Output of a DFT surrogate for possibly hypothetical materials (not calculations).

SrSnSe2 (No. 42) was studied in ML-r²SCAN with spin–orbit coupling, where its bandgap (r2SCAN, SOC included) equals 0.49 eV.
Nb24AlZn6Ag2Pd3 (I-4m2) was studied in ML-r2SCAN, where its reflectivity (450 nm) equals 57.8 %.
Ca3Au4Co2Sn2 (No. 164) was studied in ML-r2SCAN, where its unscreened plasma energy (minimum over polarisation directions) equals 1.98 eV.
Co2NiGe (No. 139) was studied in ML-r2SCAN, where its average interband contribution to Im(ε) in the 800–2500 nm range equals 27.0.
MoGaSb6 (No. 12) was studied in ML-r²SCAN+rVV10, where its resistivity–mean free path product (ρλ) equals 47.8 ×10⁻¹⁶ Ω m².
Within ML-r2SCAN, MoRh4 (No. 10) is found to have a DOS spin polarization at E_F of 2 %.
ScCd3Ir12 (No. 123) was studied in ML-r2SCAN, where its average interband contribution to Im(ε) in the 800–2500 nm range equals 71.0.
cubic Bi2Sn2O7(110) covered by SiO2(100) [P4_12_12] was studied in ML-r²SCAN+rVV10, where its shortest interatomic distance across the interface equals 1.61 angstrom.